Estimated by a model fitted to DFT

estimated r2SCAN+rVV10 run on Ti₂AlC(0001)/LaRh₂(110) junction finished: W_sep = 4.18 J/m^2
estimated r2SCAN+rVV10 run on Pm-3m TiRu(100) on Immm V3B4(110) finished: W_sep = 4.98 J/m^2
estimated r2SCAN+rVV10 run on P42/mnm RuO2(110) on Fm-3m NbC(100) finished: W_sep = 2.13 J/m^2
estimated r2SCAN+rVV10 run on Fm-3m Pb(111) on I-42d MgSiAs2(100) (remark: this method failed a lab check: work of separation) finished: W_sep = 0.82 J/m^2
estimated r2SCAN+rVV10 run on rhombohedral LaAlO₃(0001)/ScTaO₄(010) junction finished: W_sep = 1.62 J/m^2
estimated r2SCAN+rVV10 run on BaSiN₂(010)/K₂Se(110) junction finished: W_sep = 0.43 J/m^2
estimated r2SCAN+rVV10 run on CuS(0001)/TeO₂(110) junction (remark: this method failed a lab check: work of separation) finished: W_sep = 0.64 J/m^2
estimated r2SCAN+rVV10 run on Pt₂Ge(101̄0)/NiSi₂(110) junction finished: W_sep = 3.01 J/m^2
estimated r2SCAN+rVV10 run on Be(0001)/Re-terminated ReB₂(0001) interface (remark: this method has passed no lab check, and failed one on pairs that react) finished: W_sep = 4.99 J/m^2
estimated r2SCAN+rVV10 run on Im-3m W(100) on F-43m ZnS(110) (remark: this method failed a lab check: work of separation) finished: W_sep = 2.46 J/m^2
estimated r2SCAN+rVV10 run on HoTl(111)/TbHg(111) junction finished: W_sep = 2.96 J/m^2
estimated r2SCAN+rVV10 run on Pm-3m FeCo(110) on R-3m HgIn(11-20) finished: W_sep = 2.31 J/m^2